LaIn0.25Lu0.75O3/PbHf0.25Ti0.75O3 heterojunction, coherently strained to (001)-oriented SrSnO3 by an ML model of a dielectric-dependent hybrid + spin-orbit coupling (remark: this method failed a lab check) => conduction band step from LaIn0.25Lu0.75O3 to PbHf0.25Ti0.75O3 -3.1 eV
β-AlGaO3/β-Sc2O3 heterojunction, coherently strained to (001)-oriented β-Al1.25Ga0.75O3 by an ML model of a dielectric-dependent hybrid + spin-orbit coupling (remark: this method failed a lab check) => conduction band step from β-AlGaO3 to β-Sc2O3 0.3 eV
PbSnO3/BaZrO3 on PrScO3(001) by an ML model of a dielectric-dependent hybrid + spin-orbit coupling (remark: this method failed a lab check) => conduction band step from PbSnO3 to BaZrO3 1.4 eV
PbTiO3/LaYO3 heterojunction, coherently strained to (001)-oriented NaSbO3 by an ML model of a dielectric-dependent hybrid + spin-orbit coupling (remark: this method failed a lab check) => conduction band step from PbTiO3 to LaYO3 3.3 eV
β-Al1.5Ga0.5O3/β-AlGaO3 on β-Al0.5Ga1.5O3(010) by an ML model of a dielectric-dependent hybrid + spin-orbit coupling (remark: this method failed a lab check) => conduction band step from β-Al1.5Ga0.5O3 to β-AlGaO3 -0.4 eV
Ba0.5Pb0.5Zr0.5Ti0.5O3/YInO3 on Sr0.5Pb0.5Sn0.75Ti0.25O3(001) by an ML model of a dielectric-dependent hybrid + spin-orbit coupling (remark: this method failed a lab check) => conduction band step from Ba0.5Pb0.5Zr0.5Ti0.5O3 to YInO3 0.9 eV
β-(Al0.25Ga0.75)2O3/β-Al1.25In0.25Ga0.5O3 heterojunction, coherently strained to (−201)-oriented β-AlGaO3 by an ML model of a dielectric-dependent hybrid + spin-orbit coupling (remark: this method failed a lab check) => conduction band step from β-Al0.5Ga1.5O3 to β-Al1.25In0.25Ga0.5O3 0.4 eV
β-Al0.5In0.25Ga1.25O3/β-AlGaO3 heterojunction, coherently strained to (−201)-oriented β-Al1.25In0.25Ga0.5O3 by an ML model of a dielectric-dependent hybrid + spin-orbit coupling (remark: this method failed a lab check) => conduction band step from β-Al0.5In0.25Ga1.25O3 to β-AlGaO3 0.6 eV
β-Al1.5In0.5O3/β-Ga2O3 on β-AlGaO3(001) by an ML model of a dielectric-dependent hybrid + spin-orbit coupling (remark: this method failed a lab check) => conduction band step from β-Al1.5In0.5O3 to β-Ga2O3 -0.8 eV
SrZrO3/KNbO3 heterojunction, coherently strained to (001)-oriented SrTiO3 by an ML model of a dielectric-dependent hybrid + spin-orbit coupling (remark: this method failed a lab check) => conduction band step from SrZrO3 to KNbO3 -2.6 eV
β-Al0.75In0.5Ga0.75O3/β-Al0.75In0.25GaO3 on β-In0.25Ga1.75O3(001) by an ML model of a dielectric-dependent hybrid + spin-orbit coupling (remark: this method failed a lab check) => conduction band step from β-Al0.75In0.5Ga0.75O3 to β-Al0.75In0.25GaO3 0.3 eV
PbZr0.25Sn0.75O3/La0.5Bi0.5GaO3 on Ba0.5Pb0.5SnO3(001) by an ML model of a dielectric-dependent hybrid + spin-orbit coupling (remark: this method failed a lab check) => conduction band step from PbZr0.25Sn0.75O3 to La0.5Bi0.5GaO3 0.3 eV
β-(Al0.75Ga0.25)2O3/β-(Al0.75In0.25)2O3 heterojunction, coherently strained to (010)-oriented β-Al0.5In0.25Ga1.25O3 by an ML model of a dielectric-dependent hybrid + spin-orbit coupling (remark: this method failed a lab check) => conduction band step from β-Al1.5Ga0.5O3 to β-Al1.5In0.5O3 -0.6 eV
LaYO3/BaZr0.75Hf0.25O3 heterojunction, coherently strained to (001)-oriented BiIn0.5Y0.5O3 by an ML model of a dielectric-dependent hybrid + spin-orbit coupling (remark: this method failed a lab check) => conduction band step from LaYO3 to BaZr0.75Hf0.25O3 -2.0 eV
SrZr0.75Sn0.25O3/BiAl0.25Sc0.75O3 heterojunction, coherently strained to (001)-oriented PrScO3 by an ML model of a dielectric-dependent hybrid + spin-orbit coupling (remark: this method failed a lab check) => conduction band step from SrZr0.75Sn0.25O3 to BiAl0.25Sc0.75O3 -1.6 eV
BaZr0.5Ti0.5O3/BaSn0.5Ge0.5O3 heterojunction, coherently strained to (001)-oriented La0.5Bi0.5Ga0.25Sc0.75O3 by an ML model of a dielectric-dependent hybrid + spin-orbit coupling (remark: this method failed a lab check) => conduction band step from BaZr0.5Ti0.5O3 to BaSn0.5Ge0.5O3 -2.2 eV
SrZr0.25Ti0.75O3/SrHfO3 on La0.5Y0.5ScO3(001) by an ML model of a dielectric-dependent hybrid + spin-orbit coupling (remark: this method failed a lab check) => conduction band step from SrZr0.25Ti0.75O3 to SrHfO3 2.1 eV
Ba0.5Sr0.5HfO3/LaInO3 heterojunction, coherently strained to (001)-oriented Sr0.5Pb0.5HfO3 by an ML model of a dielectric-dependent hybrid + spin-orbit coupling (remark: this method failed a lab check) => conduction band step from Ba0.5Sr0.5HfO3 to LaInO3 -0.6 eV
K0.5Ag0.5SbO3/PbSnO3 on SrTiO3(001) by an ML model of a dielectric-dependent hybrid + spin-orbit coupling (remark: this method failed a lab check) => conduction band step from K0.5Ag0.5SbO3 to PbSnO3 2.2 eV
β-(Al0.25Ga0.75)2O3/β-Al0.25In0.25Ga1.5O3 heterojunction, coherently strained to (010)-oriented β-Al0.75In0.25GaO3 by an ML model of a dielectric-dependent hybrid + spin-orbit coupling (remark: this method failed a lab check) => conduction band step from β-Al0.5Ga1.5O3 to β-Al0.25In0.25Ga1.5O3 -0.5 eV
β-Al0.75Ga1.25O3/β-Al1.5In0.25Ga0.25O3 on β-Al1.25Ga0.75O3(010) by an ML model of a dielectric-dependent hybrid + spin-orbit coupling (remark: this method failed a lab check) => conduction band step from β-Al0.75Ga1.25O3 to β-Al1.5In0.25Ga0.25O3 0.1 eV
β-Al0.75In0.25GaO3/β-Al1.25In0.25Ga0.5O3 heterojunction, coherently strained to (010)-oriented β-In0.25Ga1.75O3 by an ML model of a dielectric-dependent hybrid + spin-orbit coupling (remark: this method failed a lab check) => conduction band step from β-Al0.75In0.25GaO3 to β-Al1.25In0.25Ga0.5O3 0.2 eV
β-Al0.25In0.25Ga1.5O3/β-(Al0.625Ga0.375)2O3 heterojunction, coherently strained to (001)-oriented β-Al0.5Ga1.5O3 by an ML model of a dielectric-dependent hybrid + spin-orbit coupling (remark: this method failed a lab check) => conduction band step from β-Al0.25In0.25Ga1.5O3 to β-Al1.25Ga0.75O3 1.2 eV
KTaO3/BaHf0.25Ge0.75O3 heterojunction, coherently strained to (001)-oriented SrTiO3 by an ML model of a dielectric-dependent hybrid + spin-orbit coupling (remark: this method failed a lab check) => conduction band step from KTaO3 to BaHf0.25Ge0.75O3 0.2 eV
β-Al0.25In0.5Ga1.25O3/β-Al0.5In0.5GaO3 heterojunction, coherently strained to (001)-oriented β-AlGaO3 by an ML model of a dielectric-dependent hybrid + spin-orbit coupling (remark: this method failed a lab check) => conduction band step from β-Al0.25In0.5Ga1.25O3 to β-Al0.5In0.5GaO3 0.2 eV
β-Al1.5In0.25Ga0.25O3/β-Al1.25In0.25Ga0.5O3 on β-Al0.5Ga1.5O3(001) by an ML model of a dielectric-dependent hybrid + spin-orbit coupling (remark: this method failed a lab check) => conduction band step from β-Al1.5In0.25Ga0.25O3 to β-Al1.25In0.25Ga0.5O3 -0.2 eV
β-AlGaO3/β-Al0.25In0.5Ga1.25O3 heterojunction, coherently strained to (010)-oriented β-Al0.5Ga1.5O3 by an ML model of a dielectric-dependent hybrid + spin-orbit coupling (remark: this method failed a lab check) => conduction band step from β-AlGaO3 to β-Al0.25In0.5Ga1.25O3 -1.5 eV
CaZr0.75Sn0.25O3/KNb0.75Sb0.25O3 on SrTiO3(001) by an ML model of a dielectric-dependent hybrid + spin-orbit coupling (remark: this method failed a lab check) => conduction band step from CaZr0.75Sn0.25O3 to KNb0.75Sb0.25O3 -3.2 eV
AgNbO3/K0.5Na0.5TaO3 heterojunction, coherently strained to (001)-oriented LSAT by an ML model of a dielectric-dependent hybrid + spin-orbit coupling (remark: this method failed a lab check) => conduction band step from AgNbO3 to K0.5Na0.5TaO3 0.8 eV
PbZr0.25Ti0.75O3/CaSnO3 heterojunction, coherently strained to (001)-oriented Ba0.5Ca0.5HfO3 by an ML model of a dielectric-dependent hybrid + spin-orbit coupling (remark: this method failed a lab check) => conduction band step from PbZr0.25Ti0.75O3 to CaSnO3 0.4 eV
β-Al0.5In0.25Ga1.25O3/β-Al0.75In0.25GaO3 heterojunction, coherently strained to (001)-oriented β-Al0.75Ga1.25O3 by an ML model of a dielectric-dependent hybrid + spin-orbit coupling (remark: this method failed a lab check) => conduction band step from β-Al0.5In0.25Ga1.25O3 to β-Al0.75In0.25GaO3 0.3 eV
K0.5Na0.5NbO3/La0.5Bi0.5Sc0.5In0.5O3 heterojunction, coherently strained to (001)-oriented KTaO3 by an ML model of a dielectric-dependent hybrid + spin-orbit coupling (remark: this method failed a lab check) => conduction band step from K0.5Na0.5NbO3 to La0.5Bi0.5Sc0.5In0.5O3 1.8 eV